Machine-learning estimates, not calculations

tetragonal Mo2N (001) with an orthorhombic V2B3 (010) overlayer by estimated r2SCAN+rVV10 -> work of separation 6.42 J/m²
P-6m2 LiPd(10-10) on R-3m RbSmSe2(10-11) by estimated r2SCAN+rVV10 (remark: this method failed a lab check: work of separation) -> work of separation 1.04 J/m²
rhombohedral Bi (0001) with a hexagonal LaGa2 (10-11) overlayer by estimated r2SCAN+rVV10 -> work of separation 0.89 J/m²
TaN-ended Ta2N (11−21) (ε-Fe2N structure)–Ti (0001) interface by estimated r2SCAN+rVV10 (remark: this method has passed no lab check, and failed one on pairs that react) -> work of separation 4.48 J/m²